Learned estimates of DFT results (not first-principles results)

ZnMgSe (43.75% Zn)/InAlAs (56.25% In) grown on InP(110) was studied in ML-HSE06 + SOC, where its predicted Eg(Zn0.4375Mg0.5625Se) equals 2.78 eV.

Within ML-r2SCAN+rVV10, ZrTiTe4 [P1] is found to have a Debye sound velocity vD of 1.95 km s⁻¹.

orthorhombic PtF4(010) grown on cubic BeSe(110) was studied in ML-r2SCAN+rVV10 with HSE06 band edges, where its CBO (PtF4 relative to BeSe) equals -1.53 eV.

Within ML-DFT (r2SCAN), YNiAlSi2 [I4/mmm] is found to have a Poisson's ratio of 0.256.